Estimated by a model fitted to DFT

When the Co2FeSi(100) [Fm-3m]/AuZn(100) [Pm-3m] interface is calculated with ML-estimated r²SCAN+rVV10, the work of separation (WoS) is 3.44 J/m2. When the BaZnOS(010) [Cmcm]/InGaAs2(100) [P-4m2] [zincblende (110)] interface is calculated with ML-estimated r²SCAN+rVV10, the work of separation (WoS) is 0.38 J/m2. When the WP2(111) [Cmc21]/PtGe2(010) [Pnnm] interface is calculated with ML-estimated r²SCAN+rVV10, the work of separation (WoS) is 2.25 J/m2. When the Nb2C(011) [Pnma]/LaMg(100) [Pm-3m] interface is calculated with ML-estimated r²SCAN+rVV10, the work of separation (WoS) is 2.34 J/m2. We ran ML-estimated r²SCAN+rVV10 on the Al(100) [Fm-3m]/Bi12SiO20(100) [I23] interface (remark: this method failed a lab check: work of separation) and found that its work of separation (WoS) is 1.79 J/m2. When the Cu3Sn(021) [Pmmn]/Cu(111) [Fm-3m] interface is calculated with ML-estimated r²SCAN+rVV10, the work of separation (WoS) is 2.77 J/m2. We ran ML-estimated r²SCAN+rVV10 on the CsICl2(12-32) [R-3m]/Bi2O2Te(103) [I4/mmm] interface and found that its work of separation (WoS) is 0.34 J/m2. When the AuSn4(001) [Ccce]/NiSb(10-11) [P63/mmc] interface is calculated with ML-estimated r²SCAN+rVV10, the work of separation (WoS) is 1.74 J/m2.